Estimates, from a fitted model

# ML-estimated band gap [electron volts]; ML-estimated atomic volume [Å³]; ML-estimated hardness [HV]
Pb0.9Ag0.1Se = 0.39 28 70
KIn$_{0.75}$Fe$_{0.25}$O$_2$ = 2.7 15.3 345
Ti$_{0.03}$Ge$_{0.97}$ = 0.63 22 579
Ti$_{0.1}$Cr$_{0.9}$Cl$_3$ [R$\bar{3}$] = 1.9 22 226
CdRbSbSe$_3$ = 1.7 31 96
Mg0.4Zn1.6SiS4 = 3.6 20 410
FeNiBe$_2$S$_4$ = 1.1 15.6 354
Sn$_2$BaAsSe$_6$ = 1.6 29 194
GaBiMnTe$_4$ = 0.49 31 137
NaCe$_{0.96}$Er$_{0.04}$S$_3$ = 2.1 24 236
Cu2InSmS4 = 1.9 20 269
InRbTe$_2$ = 1.9 37 92
Zn$_{0.97}$Co$_{0.03}$O = 3.3 12.0 486
AuRbSe$_3$ = 1.6 30 93
Sn$_{0.97}$Ge$_{0.03}$Se [Pnma] = 0.9 27 69
Zn$_4$TeSe$_2$O = 1.7 21 243